Estimates for ideal, clean interfaces

ML-estimated r2SCAN+rVV10 predicts that Sc2C(0001) [P-3m1] on a TaN(11-20) [P-62m] substrate has a work of separation of 4.2 J m⁻².
ML-estimated r2SCAN+rVV10 gives LaPb3(110) [Pm-3m] on a Cr(110) [Im-3m] substrate a work of separation of 2.13 J m⁻².
ML-estimated r2SCAN+rVV10 gives VB(010) [Cmcm] on a KErTe2(0001) [R-3m] substrate (remark: this method failed a lab check: work of separation) a work of separation of 0.44 J m⁻².
ML-estimated r2SCAN+rVV10 predicts that MgAg(110) [Pm-3m] on a CoGe(001) [C2/m] substrate has a work of separation of 2.43 J m⁻².
ML-estimated r2SCAN+rVV10 predicts that VIr3(110) [Pm-3m] on a Rh2P(110) [Fm-3m] substrate has a work of separation of 4.6 J m⁻².
ML-estimated r2SCAN+rVV10 predicts that Ti(0001) [P63/mmc] on a Sn(100) [I41/amd] substrate has a work of separation of 2.99 J m⁻².
ML-estimated r2SCAN+rVV10 gives Sr3P4(010) [Fdd2] on a PbZrO3(011) [Pbam] substrate a work of separation of 1.24 J m⁻².
ML-estimated r2SCAN+rVV10 predicts that Cr3C2(001) [Pnma] on a ScGe(010) [Cmcm] substrate has a work of separation of 3.2 J m⁻².
ML-estimated r2SCAN+rVV10 predicts that TaO2(100) [P42/mnm] on a ZnSnF6(01-12) [R-3] substrate (remark: this method failed a lab check: work of separation) has a work of separation of 1.33 J m⁻².
ML-estimated r2SCAN+rVV10 predicts that Ni3Se2(10-11) [R32] on a CoAl2O4(100) [Fd-3m] substrate (remark: this method failed a lab check: work of separation) has a work of separation of 1.35 J m⁻².
ML-estimated r2SCAN+rVV10 gives Pm-3m YZn(110) on Im-3m V(100) a work of separation of 3.1 J m⁻².
ML-estimated r2SCAN+rVV10 predicts that YMg(100) [Pm-3m] on a Ti2AlN(0001) [P63/mmc] substrate has a work of separation of 2.96 J m⁻².
ML-estimated r2SCAN+rVV10 gives Nb5N6(0001) [P63/mcm] on a Li2PdO2(011) [Immm] substrate (remark: this method failed a lab check: work of separation) a work of separation of 2.14 J m⁻².
ML-estimated r2SCAN+rVV10 gives C2/c Cu6Sn5(110) on I-42d MgGeP2(110) (remark: this method failed a lab check: work of separation) a work of separation of 1.41 J m⁻².
ML-estimated r2SCAN+rVV10 predicts that orthorhombic perovskite-type LaScO3(100) covered by CuZn(110) (remark: this method failed a lab check: a work of adhesion's change between two substrates) has a work of separation of 1.06 J m⁻².
ML-estimated r2SCAN+rVV10 predicts that BaAgP(10-10) [P63/mmc] on a BaGeO3(001) [P212121] substrate has a work of separation of 0.57 J m⁻².
ML-estimated r2SCAN+rVV10 gives Pt3Si(10-1) [C2/m] on a LiRhO2(10-14) [R-3m] substrate (remark: this method failed a lab check: work of separation) a work of separation of 2.18 J m⁻².
ML-estimated r2SCAN+rVV10 predicts that Fm-3m Yb(100) on I4/mmm CaO2(001) (remark: this method failed a lab check: work of separation) has a work of separation of 7.51 J m⁻².
ML-estimated r2SCAN+rVV10 gives P4/mmm FePt(001) on P21/m Pt6Si5(001) a work of separation of 4.57 J m⁻².
ML-estimated r2SCAN+rVV10 predicts that Pm-3m PrCd(111) on R-3m B13C2(0001) has a work of separation of 3.84 J m⁻².
ML-estimated r2SCAN+rVV10 gives ZnRh2O4(100) [Fd-3m] on a Ba2CaWO6(110) [I4/m] substrate a work of separation of 2.27 J m⁻².
ML-estimated r2SCAN+rVV10 predicts that P63/mmc Co(10-11) on I41/amd CaCrO4(110) (remark: this method failed a lab check: work of separation) has a work of separation of 1.43 J m⁻².
ML-estimated r2SCAN+rVV10 gives CdSe(100) [F-43m] on a ZnTiO3(0001) [R-3] substrate a work of separation of 0.76 J m⁻².
ML-estimated r2SCAN+rVV10 gives ZnSnF6(01-12) [R-3] on a ZrO2(110) [Fm-3m] substrate a work of separation of 0.87 J m⁻².